Task: estimate the ML-r2SCAN + SOC result for Sr3Pb2ThO9 [Pnma, No. 62].
Answer: magnitude of the valence-band spin splitting 0.00 meV

Task: estimate the ML-r2SCAN + SOC result for LaZnGaS3 [Pnma, No. 62].
Answer: magnitude of the valence-band spin splitting 0.00 meV